Within an ML model of the study of adsorption in HSE06+D4 (starting from r²SCAN+rVV10's structures), a (20-1)-oriented surface of Ce₂Ni₅B₄ (C2/m) is found to have a ΔE_ads(CO) at the HSE06-D4 level of -2.12 eV.
La on Sr's site in SrCuScSe2S (Cmcm) was studied in ML-DD-RSH-CAM (remark: further charges may be stable), where its (+/0) level relative to the valence band maximum equals 1.91 eV.
Within ML-r²SCAN+rVV10, H₂₁C₂₂N₉O₅ (P6₃) is found to have an estimated electronic band gap of 2.70 eV.
A (011)-oriented surface of α-Ho₂Si₂O₇ (from the bulk band edges) was studied in ML-DFT-r2SCAN (remark: 4f levels left out), where its ionization potential (IP) equals 7.24 eV.
Within an ML model of the study of a defect (r²SCAN, against HSE06's band edges), the point defect Sn_In in Cu₂InAlSeS₃ (P1) (remark: further charges may be stable) is found to have a ΔEf of the defect at midgap under optimal growth conditions for its formation of 0.59 eV.
amorphous Sb48Ge6Te39Se7 was studied in ML-r²SCAN+rVV10 (remark: a learned potential made the glass), where its energy of formation ΔEf equals 0.03 eV/atom.
The point defect Va_P in ZnGe₂P₂ (F222) was studied in ML-r²SCAN+rVV10 with HSE06 band edges (remark: further charges may be stable), where its (+/0) level relative to the valence band maximum equals 0.29 eV.
Ba8H7Cl4N2O2 (P21/m) was studied in ML-r²SCAN+rVV10, where its Drude plasma frequency equals 1.01 eV.
Within an ML model of the study of adsorption in HSE06+D4 (starting from r²SCAN's structures), a (10-11)-oriented surface of Sr₅Nb₂W₃O₁₅ (P-62m) is found to have a ΔE_ads of S (HSE06-D4) of -2.68 eV.
Within ML-r²SCAN+rVV10, LaY₃As₄ (Cmmm) is found to have an estimated electronic band gap of 0.00 eV.
Within ML-r²SCAN+rVV10, C₄H₉NO₄S (Pc) is found to have a formation energy of -0.55 eV/atom.
Within ML-r²SCAN+U, Li₃CrCl₆ (P-31c) (remark: without LO-TO splitting) is found to have a highest-frequency Γ mode without LO–TO splitting of 393 cm^-1.